Surrogate-model predictions

We ran ML-predicted HSE06 on one Nb atom in place of a host Mo atom directly beside one Ge atom in place of a host Mo atom in molybdenite (MoS2) (space group P63/mmc) and found that its pair binding energy at total charge -3 is -0.9 eV.
When Au on interstitial sites [-1] in CdTe (zinc-blende) is calculated with surrogate HSE06, the migration barrier is 0.78 eV.
When a single Fe interstitial and Fe at an interstitial site on neighbouring sites in monoclinic HfO2 (space group P21/c) is calculated with ML-estimated HSE06, the complex binding energy with E_F at mid-gap is 0.1 eV.
When substitutional carbon on the nitrogen sublattice next to substitutional yttrium on the gallium sublattice in α-GaN is calculated with ML-predicted HSE06, the binding energy (positive if they attract) (C_N(+3) + Y_Ga(0) + 2 h⁺ → C_N–Y_Ga(+5)) is 0.85 eV.
When a Ge atom occupying an In site paired with a C interstitial in bixbyite In2O3 (space group Ia-3) is calculated with surrogate HSE06, the reaction energy gain for Ge_In(+1) + C_i(0) → Ge_In–C_i(+1) is 0.96 eV.
We ran estimated HSE06 on a Si atom occupying a W site next to Te at a Se site in bulk 2H-WSe2 and found that its binding energy (positive if they attract) (Si_W(-2) + Te_Se(0) → Si_W–Te_Se(-2)) is 0.03 eV.
When the interstitial Fe atom [+1] in SiC (space group P63mc) (4H) is calculated with ML-r2SCAN, the migration barrier is 2.35 eV.
When the S_Si-V_Ge complex in SiGe, ordered as zinc blende (the real alloy is random) is calculated with estimated HSE06, the association energy for S_Si(+1) + v_Ge(0) → S_Si–v_Ge(+1) is 2.03 eV.
When Sc on the Al sublattice directly beside a single Hf atom replacing Al in θ-Al2O3 is calculated with ML-HSE06, the Fermi-level-dependent binding energy at the conduction band's bottom is 0.61 eV.
When a complex of N on the Ge sublattice and Mg at a site normally held by Ge at nearest-neighbour separation in diamond-cubic Ge (space group Fd-3m) is calculated with ML-HSE06, the complex binding energy for total charge -1 is 1.89 eV.
When a Cr interstitial beside a missing O atom in monoclinic ZrO2 (space group P21/c) is calculated with surrogate HSE06 (remark: shallow levels aren't counted), the +5/+4 charge-state transition energy above the VBM is 1.37 eV.
We ran ML-estimated HSE06 on Nb replacing a Zn atom paired with W in place of one In atom in crystalline InGaZnO4, with Ga and Zn ordered in rows (remark: shallow levels aren't counted) and found that its ε(+4/+3) − E_V is 2.09 eV.